Estimated by a model fitted to DFT

polar orthorhombic HfO2, Ru interstitial with charge +1
functional: ML-predicted r2SCAN
rate-limiting migration barrier: 2.56 eV

SiC (space group P63mc), H hopping via vacancies, 4H, on C's site, paired with a vacancy of C, charge -1
functional: ML-predicted r2SCAN
migration energy: 3.19 eV